Estimates from a network trained on simulations for real and hypothetical materials:

At the ML-r²SCAN+rVV10 with HSE06 band edges level, HfSe3 (001) covered by NdAlO3 (10-14) (remark: 4f levels left out) shows a valence band lineup (film measured from the substrate) of -1.77 eV. At the ML-r²SCAN+rVV10 with HSE06 band edges level, F-43m GaN(110) on R-3m RbDyO2(0001) (remark: 4f levels left out) shows a valence band lineup (film measured from the substrate) of -2.11 eV. According to ML-r²SCAN+rVV10 with HSE06 band edges, SnTe (110) covered by AgAlTe2 (101) has a valence band lineup (film measured from the substrate) of -0.87 eV. According to ML-r²SCAN+rVV10 with HSE06 band edges, SrSe (100) covered by cubic C (100) has a valence band lineup (film measured from the substrate) of -0.01 eV. According to ML-r²SCAN+rVV10 with HSE06 band edges, Pmc21 AlGaN2(100) [wurtzite (11-20)] on Imm2 SrSi6N8(100) has a valence band lineup (film measured from the substrate) of -0.16 eV. At the ML-r²SCAN+rVV10 with HSE06 band edges level, TaBO4 (100) covered by cubic CdSe (110), coincidence cell 2 shows a valence band lineup (film measured from the substrate) of 2.75 eV. According to ML-r²SCAN+rVV10 with HSE06 band edges, cubic LaAlO3 (110) covered by RbSmO2 (10-14) (remark: 4f levels left out) has a valence band lineup (film measured from the substrate) of 0.88 eV. According to ML-r²SCAN+rVV10 with HSE06 band edges, LaInO3 (110) covered by CaI2 (0001) has a valence band lineup (film measured from the substrate) of -0.68 eV. At the ML-r²SCAN+rVV10 with HSE06 band edges level, InSe (0001) (P-6m2) covered by InSe (0001) (P63/mmc) shows a valence band lineup (film measured from the substrate) of 0.00 eV. At the ML-r²SCAN+rVV10 with HSE06 band edges level, Fm-3m NaH(100) on C2/m MnPS3(001), fit 2 shows a valence band lineup (film measured from the substrate) of 1.57 eV. At the ML-r²SCAN+rVV10 with HSE06 band edges level, KPrS2 (10-14) covered by GaAs (110) (remark: 4f levels left out) shows a valence band lineup (film measured from the substrate) of 1.47 eV. According to ML-r²SCAN+rVV10 with HSE06 band edges, MgSb2O6 (100) covered by InPO4 (011) has a valence band lineup (film measured from the substrate) of 0.35 eV. At the ML-r²SCAN+rVV10 with HSE06 band edges level, InOF (101) covered by NdOCl (001), coincidence cell 2 (remark: 4f levels left out) shows a valence band lineup (film measured from the substrate) of 0.51 eV. According to ML-r²SCAN+rVV10 with HSE06 band edges, CuAlTe2 (110) covered by Cu3TaSe4 (110) has a valence band lineup (film measured from the substrate) of -0.44 eV. According to ML-r²SCAN+rVV10 with HSE06 band edges, Sc2O3 (110) covered by NaF (100) has a valence band lineup (film measured from the substrate) of -3.08 eV. According to ML-r²SCAN+rVV10 with HSE06 band edges, ZnPdF6 (01-12) covered by Cu2ZnSiS4 (010) has a valence band lineup (film measured from the substrate) of 2.82 eV. According to ML-r²SCAN+rVV10 with HSE06 band edges, TaON (100) covered by InGaSb2 (001) [zincblende (100)] has a valence band lineup (film measured from the substrate) of 3.04 eV. According to ML-r²SCAN+rVV10 with HSE06 band edges, MgSe (100) covered by K2PtS2 (011) has a valence band lineup (film measured from the substrate) of 0.56 eV. At the ML-r²SCAN+rVV10 with HSE06 band edges level, CaZrO3 (001) covered by Ge2Sb2Te5 (0001) shows a valence band lineup (film measured from the substrate) of 2.44 eV. According to ML-r²SCAN+rVV10 with HSE06 band edges, SrS (100) covered by SrTa2O6 (100) has a valence band lineup (film measured from the substrate) of -2.70 eV. According to ML-r²SCAN+rVV10 with HSE06 band edges, CaHBr (001) covered by Li3PO4 (101) has a valence band lineup (film measured from the substrate) of -0.31 eV. At the ML-r²SCAN+rVV10 with HSE06 band edges level, P-3m1 MgO2H2(0001) on P-6m2 GaSe(0001) shows a valence band lineup (film measured from the substrate) of -0.24 eV. According to ML-r²SCAN+rVV10 with HSE06 band edges, InGaO3 (0001) covered by Bi2O2Te (112) has a valence band lineup (film measured from the substrate) of 2.96 eV. At the ML-r²SCAN+rVV10 with HSE06 band edges level, R-3c Al2O3(01-12) on P21/c TaON(100) shows a valence band lineup (film measured from the substrate) of -1.61 eV.